Calculated results with some random noise added

Formula  Symmetry  System  Theory  Remark  Result
wurtzite AlN  -  hafnium-titanium pair (Hf<sub>Al</sub>–Ti<sub>Al</sub>)  approximate HSE06 hybrid DFT  -  binding energy E<sub>b</sub> (E<sub>F</sub> at midgap, > 0 is attractive) -0.63 eV
ferroelectric orthorhombic HfO<sub>2</sub>  -  nitrogen-yttrium pair (N<sub>O</sub>–Y<sub>Hf</sub>)  approximate HSE06 hybrid DFT  -  ε(+/0) − E<sub>v</sub> 1.52 eV
alpha-Al<sub>2</sub>O<sub>3</sub>  R-3c  lanthanum-vacancy pair (La<sub>Al</sub>–V<sub>O</sub>)  approximate HSE06 hybrid DFT  -  E<sub>c</sub> − ε(0/−) 1.16 eV
hcp Co  P6<sub>3</sub>/mmc  vacancy-mediated molybdenum diffusion on the cobalt sublattice  approximate r2SCAN meta-GGA  -  3D migration barrier 0.49 eV
zinc-blende ZnTe  F-43m  migration of the titanium interstitial, +1 charge state, unpaired electrons: 3  approximate r2SCAN meta-GGA  -  3D migration barrier 1.45 eV
zinc-blende GaAs  F-43m  selenium-vacancy pair (Se<sub>As</sub>–V<sub>Ga</sub>)  approximate HSE06 hybrid DFT  v_Ga can rearrange into a lower defect  binding energy E<sub>b</sub> (E<sub>F</sub> at midgap, > 0 is attractive) 1.55 eV
cubic Y<sub>2</sub>O<sub>3</sub>  -  fluorine-hafnium pair (F<sub>O</sub>–Hf<sub>Y</sub>)  approximate HSE06 hybrid DFT  -  binding energy E<sub>b</sub> (F<sub>O</sub><sup>+</sup> + Hf<sub>Y</sub><sup>+</sup> → (F<sub>O</sub>–Hf<sub>Y</sub>)<sup>2+</sup>, > 0 is attractive) -0.46 eV
rhombohedral LaAlO<sub>3</sub>  R-3c  nitrogen-nitrogen pair (N<sub>O</sub>–N<sub>O</sub>)  approximate HSE06 hybrid DFT  -  ε(2+/+) − E<sub>v</sub> 2.12 eV
ZrO2  P21/c  S migration by the vacancy mechanism, monoclinic, on O's site, paired with a vacancy of O, charge +2  approximate HSE06 hybrid DFT  -  E<sub>m</sub> in the (1 0 0) plane 2.42 eV
bixbyite In2O3  Ia-3  C on O's site next to Hf on In's site  approximate HSE06 hybrid DFT  the host may rearrange around C_O–Hf_In(+5); C_O–Hf_In(+5) may not be converged; C_O–Hf_In(+2) has rearranged away from the named sites  ε(5+/2+) − E<sub>v</sub> 1.9 eV
wurtzite GaN  P63mc  Ca on Ga's site next to Ge on Ga's site  approximate HSE06 hybrid DFT  -  binding energy E<sub>b</sub> (neutral pair from neutral constituents, > 0 is attractive) 3.04 eV
wurtzite BeO  P6<sub>3</sub>mc  migration of the copper interstitial, neutral, unpaired electrons: 1  approximate r2SCAN meta-GGA  -  E<sub>m</sub> in the (0 0 1) plane 0.7 eV
BN  F-43m  C on B's site next to O on N's site  approximate HSE06 hybrid DFT  -  binding energy E<sub>b</sub> (neutral pair from neutral constituents, > 0 is attractive) 2.75 eV
zinc-blende GaP  -  sulfur-vacancy pair (S<sub>P</sub>–V<sub>P</sub>)  approximate HSE06 hybrid DFT  S_P–v_P(-1) can rearrange into a lower defect; the host may rearrange around S_P–v_P(-1); S_P–v_P(-2) can rearrange into a lower defect; S_P–v_P can rearrange into a lower defect  ε(−/2−) − E<sub>v</sub> 2.08 eV
4H-SiC  -  phosphorus-sulfur pair (P<sub>C</sub>–S<sub>C</sub>)  approximate HSE06 hybrid DFT  at or just beyond a band edge in HSE06  ε(0/−) − E<sub>v</sub> 3.6 eV
zinc-blende CdTe  F-43m  vacancy-hydrogen pair (V<sub>Te</sub>–H<sub>i</sub>)  approximate HSE06 hybrid DFT  -  ε(+/−) − E<sub>v</sub> 1.2 eV
β-Ga<sub>2</sub>O<sub>3</sub>  -  carbon-germanium pair (C<sub>O</sub>–Ge<sub>Ga</sub>)  approximate HSE06 hybrid DFT  -  ε(0/−) − E<sub>v</sub> 3.42 eV
Si-I  -  vacancy-oxygen pair (V<sub>Si</sub>–O<sub>i</sub>)  approximate HSE06 hybrid DFT  -  ε(0/−) − E<sub>v</sub> 0.57 eV
zircon-type ZrSiO<sub>4</sub>  -  lanthanum-nitrogen pair (La<sub>Zr</sub>–N<sub>O</sub>)  approximate HSE06 hybrid DFT  -  binding energy E<sub>b</sub> (neutral pair from neutral constituents, > 0 is attractive) 1.27 eV
2H-WSe<sub>2</sub>  -  oxygen-tantalum pair (O<sub>Se</sub>–Ta<sub>W</sub>)  approximate HSE06 hybrid DFT  -  binding energy E<sub>b</sub> (neutral pair from neutral constituents, > 0 is attractive) 0.15 eV
alpha-quartz SiO2  P3221  Al on Si's site next to Zr on Si's site  approximate HSE06 hybrid DFT  -  ε(0/−) − E<sub>v</sub> 1.33 eV
tetragonal SrTiO<sub>3</sub>  I4/mcm  migration of the ruthenium interstitial, +1 charge state, unpaired electrons: 1  approximate r2SCAN meta-GGA  The search reached its limit of time before it had tried every likely hop, so a lower path is likelier than usual; The lowest form's or the saddle's largest moves, in the smaller cell and then in HSE06, add up to over 0.8 Å, so HSE06's value is less sure  3D migration barrier 1.88 eV
cubic Sc<sub>2</sub>O<sub>3</sub>  Ia-3  aluminum-magnesium pair (Al<sub>Sc</sub>–Mg<sub>Sc</sub>)  approximate HSE06 hybrid DFT  the host may rearrange around Al_Sc–Mg_Sc(+1); the host may rearrange around Mg_Sc(+1)  binding energy E<sub>b</sub> (Al<sub>Sc</sub><sup>0</sup> + Mg<sub>Sc</sub><sup>+</sup> → (Al<sub>Sc</sub>–Mg<sub>Sc</sub>)<sup>+</sup>, > 0 is attractive) -0.18 eV
rutile TiO<sub>2</sub>  P4<sub>2</sub>/mnm  hydrogen interstitial  approximate HSE06 hybrid DFT  sensitive to the host's soft mode  ε(+/0) − E<sub>v</sub> 2.99 eV